# Surrogate-model predictions for materials that may not exist (not calculations)

Task: estimate the ML-r²SCAN result for LaPd (space group Pnma).
Answer: elastic stiffness constant C44 21.2 GPa

Q: What does ML-r2SCAN+rVV10 give for Nb4ZrCo3 (space group Cmmm)?
A: The imaginary part of the dielectric constant due to interband transitions at 1 eV is 45.5.

Q: What does ML-r2SCAN+rVV10 with HSE06 band edges give for Pm-3m SrZrO3(100) on F-43m BeS(110)?
A: The band offset CBM(SrZrO3) − CBM(BeS) is 0.04 eV.

Q: What does ML-r²SCAN give for Ba2AuGe (space group P-6)?
A: The real permittivity ε′ at 633 nm is 1.3.